formula  symmetry  method  direct optical absorption onset E_onset at 1 μm⁻¹ [eV]
monoclinic PdMn2K5Cl14  C2/c  ML-r²SCAN+U+rVV10 shifted to the HSE06 gap  1.38
BaCu3Se4Br9  Pnma  ML-r²SCAN+rVV10 shifted to the HSE06 gap  2.36